Approximate values from a learned model for materials that may not exist.

We ran ML-DFT (r2SCAN) on Hg6P11Cl7 in C2221 (at 300 K) and found that its phonon thermal conductivity of the isotopically pure crystal is 0.53 W m-1 K-1.
When InSnWO6 in P42nm (at 300 K) is calculated with ML-r2SCAN+U, the phonon thermal conductivity of the isotopically pure crystal is 18.5 W m-1 K-1.
When AgVMoTeO8 in P2/c (temperature: 300) is calculated with ML-DFT (r2SCAN), the κ_L (avg., isotopically pure, 300 K, r2SCAN-BTE) is 1.12 W m-1 K-1.
We ran ML-DFT (r2SCAN) on Nd3TaO7 in Cmcm (at a temperature of 300 K) and found that its phonon thermal conductivity of the isotopically pure crystal is 2.50 W m-1 K-1.
When SrSiAsP in Cc (at a temperature of 300 K) is calculated with ML-DFT (r2SCAN), the phonon thermal conductivity of the isotopically pure crystal is 1.56 W m-1 K-1.
We ran ML-DFT (r2SCAN) on Ca11(TiN2)2N6 in P42/mnm (at 300 K) and found that its phonon thermal conductivity of the isotopically pure crystal is 3.4 W m-1 K-1.
When chromium(III) selenide in R-3 (at a temperature of 300 K) is calculated with ML-DFT (r2SCAN), the phonon thermal conductivity of the isotopically pure crystal is 8.1 W m-1 K-1.
When CdMg3Al2Si2O10F2 in C2 (temperature: 300) is calculated with ML-DFT (r2SCAN), the κ_L (avg., isotopically pure, 300 K, r2SCAN-BTE) is 6.0 W m-1 K-1.
We ran ML-r2SCAN+rVV10 on Gd6U3Si2TeSe15 in Pnma and found that its κ_L (avg., isotopically pure, 300 K, r2SCAN-BTE) is 0.99 W m-1 K-1.
We ran ML-DFT (r2SCAN) on sodium zinc antimonide in P4/nmm (at a temperature of 300 K) and found that its phonon thermal conductivity of the isotopically pure crystal is 1.73 W m-1 K-1.
We ran ML-DFT (r2SCAN) on LiBe3BO5 in Pmn21 (at a temperature of 300 K) and found that its phonon thermal conductivity of the isotopically pure crystal is 65 W m-1 K-1.
We ran ML-DFT (r2SCAN) on PmSnO3Br in C2/m and found that its κ_L (avg., isotopically pure, 300 K, r2SCAN-BTE) is 4.2 W m-1 K-1.
When NaHgSO4 in P-421m (at a temperature of 300 K) is calculated with ML-r2SCAN+rVV10, the phonon thermal conductivity of the isotopically pure crystal is 1.01 W m-1 K-1.
When AgVAsO6 in C2/c (temperature: 300) is calculated with ML-DFT (r2SCAN), the κ_L (avg., isotopically pure, 300 K, r2SCAN-BTE) is 6.8 W m-1 K-1.
When CuVNb2O6 in R3 (at 300 K) is calculated with ML-r2SCAN+U, the phonon thermal conductivity of the isotopically pure crystal is 3.7 W m-1 K-1.
When Sr6YAl(BO3)6 in R-3 (at a temperature of 300 K) is calculated with ML-DFT (r2SCAN), the phonon thermal conductivity of the isotopically pure crystal is 2.41 W m-1 K-1.
When LiMn4O8 in Pnc2 (at a temperature of 300 K) is calculated with ML-r2SCAN+U, the phonon thermal conductivity of the isotopically pure crystal is 14.8 W m-1 K-1.
When lithium borocarbide in P63/mmc is calculated with ML-DFT (r2SCAN), the κ_L (avg., isotopically pure, 300 K, r2SCAN-BTE) is 114 W m-1 K-1.
When Tl2Cd3SnCl12 in Cmce (at 300 K) is calculated with ML-r2SCAN+rVV10, the phonon thermal conductivity of the isotopically pure crystal is 0.40 W m-1 K-1.
When Be3Bi2P4 in Pna21 (temperature: 300) is calculated with ML-r2SCAN+rVV10, the κ_L (avg., isotopically pure, 300 K, r2SCAN-BTE) is 10.1 W m-1 K-1.
When Li7BiSe2 in P63/mmc is calculated with ML-r2SCAN+rVV10, the κ_L (avg., isotopically pure, 300 K, r2SCAN-BTE) is 2.40 W m-1 K-1.
When BTi(PS4)2 in R-3 (at a temperature of 300 K) is calculated with ML-r2SCAN+U, the phonon thermal conductivity of the isotopically pure crystal is 3.3 W m-1 K-1.
When zinc diselenite in Pbcn (at a temperature of 300 K) is calculated with ML-DFT (r2SCAN), the phonon thermal conductivity of the isotopically pure crystal is 1.98 W m-1 K-1.
We ran ML-r2SCAN+rVV10 on Ba2GeAs4 in I-42d (at a temperature of 300 K) and found that its phonon thermal conductivity of the isotopically pure crystal is 0.98 W m-1 K-1.
We ran ML-DFT (r2SCAN) on Sr4As2Te7 in Pn-3 (at a temperature of 300 K) and found that its phonon thermal conductivity of the isotopically pure crystal is 0.39 W m-1 K-1.
When MgMn(CO3)2 in P-1 (at a temperature of 300 K) is calculated with ML-r2SCAN+U, the phonon thermal conductivity of the isotopically pure crystal is 8.1 W m-1 K-1.
We ran ML-r2SCAN+rVV10 on Cu2CdSiTe4 in I-4 and found that its κ_L (avg., isotopically pure, 300 K, r2SCAN-BTE) is 4.4 W m-1 K-1.
When Sr3Rh2O6 in R-3c (at a temperature of 300 K) is calculated with ML-DFT (r2SCAN), the phonon thermal conductivity of the isotopically pure crystal is 4.9 W m-1 K-1.
We ran ML-DFT (r2SCAN) on NaY2OF5 in Pnma (at a temperature of 300 K) and found that its phonon thermal conductivity of the isotopically pure crystal is 2.10 W m-1 K-1.
When YZrAl2PRu2 in F-43m (temperature: 300) is calculated with ML-r2SCAN+rVV10, the κ_L (avg., isotopically pure, 300 K, r2SCAN-BTE) is 4.4 W m-1 K-1.
When lanthanum aluminate in R-3 (temperature: 300) is calculated with ML-DFT (r2SCAN), the κ_L (avg., isotopically pure, 300 K, r2SCAN-BTE) is 4.3 W m-1 K-1.
When Sr4GeBr4 in C2/m is calculated with ML-r2SCAN+rVV10, the κ_L (avg., isotopically pure, 300 K, r2SCAN-BTE) is 1.20 W m-1 K-1.